Approximate values from a learned model for materials that may not exist (not first-principles results):

According to ML-r2SCAN+rVV10, the monoclinic MoO2(10-1)/CdTe(100) interface (remark: this method failed a lab check) has a work of separation per unit area of 0.5 J m⁻².

At the ML-r2SCAN+rVV10 level, the MnTe(0001)/AgAlS2(101) interface, coincidence cell 2 (remark: this method failed a lab check) shows a work of separation per unit area of 0.6 J m⁻².

According to ML-r2SCAN+rVV10, the InGaSb2(112) [zincblende (110)]/RbTbSe2(10-14) interface, coincidence cell 2 (remark: this method failed a lab check) has a work of separation per unit area of 0.4 J m⁻².

According to ML-r2SCAN+rVV10, the Pd3Te2(110)/PtSb(10-10) interface (remark: this method failed a lab check) has a work of separation per unit area of 1.5 J m⁻².

At the ML-r2SCAN+rVV10 level, the LuNbO4(22-1)/SrSnO3(010) interface (remark: this method failed a lab check) shows a work of separation per unit area of 2.0 J m⁻².

At the ML-r2SCAN+rVV10 level, the PtTe(0001)/MgTe2O5(110) interface, coincidence cell 2 (remark: this method failed a lab check) shows a work of separation per unit area of 0.3 J m⁻².

According to ML-r2SCAN+rVV10, the TbTe(100)/AgSbF6(100) interface (remark: this method failed a lab check) has a work of separation per unit area of 3.0 J m⁻².

According to ML-r2SCAN+rVV10, the SrTiO3(100)/Sb2Se3(101) interface (remark: this method failed a lab check) has a work of separation per unit area of 0.4 J m⁻².

At the ML-r2SCAN+rVV10 level, the VNi3(112)/Sr2Si(001) interface (remark: this method failed a lab check) shows a work of separation per unit area of 2.2 J m⁻².

According to ML-r2SCAN+rVV10, the Hf(0001)/NbTe4(100) interface (remark: this method failed a lab check) has a work of separation per unit area of 2.3 J m⁻².

At the ML-r2SCAN+rVV10 level, the Co2Al9(101)/NdZn(110) interface (remark: this method failed a lab check) shows a work of separation per unit area of 2.5 J m⁻².

At the ML-r2SCAN+rVV10 level, R32 Ni3Se2(10-11) on F-43m CdSe(110) (remark: this method failed a lab check) shows a work of separation per unit area of 0.5 J m⁻².

According to ML-r2SCAN+rVV10, P213 PtAl(100) on P63/mmc Ti2AlN(0001) (remark: this method failed a lab check) has a work of separation per unit area of 4.1 J m⁻².

At the ML-r2SCAN+rVV10 level, the BaTe3(100)/Ag2BaS2(0001) interface (remark: this method failed a lab check) shows a work of separation per unit area of 0.5 J m⁻².

At the ML-r2SCAN+rVV10 level, the PdSe2(001)/Ru(10-10) interface (remark: this method failed a lab check) shows a work of separation per unit area of 2.6 J m⁻².

At the ML-r2SCAN+rVV10 level, P-3m1 Mg3Sb2(0001) on F-43m GaAs(111)A, fit 2 (remark: this method failed a lab check) shows a work of separation per unit area of 1.1 J m⁻².

At the ML-r2SCAN+rVV10 level, Fd-3m TiW(110) [bcc (110)] on Ama2 Sr2SnS4(100) (remark: this method failed a lab check) shows a work of separation per unit area of 2.6 J m⁻².

According to ML-r2SCAN+rVV10, the Ca4Sb2O(001)/BaSe(100) interface (remark: this method failed a lab check) has a work of separation per unit area of 0.6 J m⁻².

According to ML-r2SCAN+rVV10, Fm-3m CaF2(111) on Fddd Sc2S3(001) (remark: this method failed a lab check) has a work of separation per unit area of 0.7 J m⁻².

At the ML-r2SCAN+rVV10 level, Pm-3m Ni3Ge(100) on P4/nmm BaHCl(101), fit 4 (remark: this method failed a lab check) shows a work of separation per unit area of 1.3 J m⁻².

At the ML-r2SCAN+rVV10 level, the LiPb(01-12)/NdN(100) interface (remark: this method failed a lab check) shows a work of separation per unit area of 0.9 J m⁻².

According to ML-r2SCAN+rVV10, the NbGa3(101)/ZrRh3(100) interface (remark: this method failed a lab check) has a work of separation per unit area of 4.7 J m⁻².

At the ML-r2SCAN+rVV10 level, P4/mmm NbRu(101) on R-3 CaPdF6(11-20), fit 2 (remark: this method failed a lab check) shows a work of separation per unit area of 6.0 J m⁻².

According to ML-r2SCAN+rVV10, Fm-3m LaN(100) on P2/c ScTaO4(110), fit 2 (remark: this method failed a lab check) has a work of separation per unit area of 1.2 J m⁻².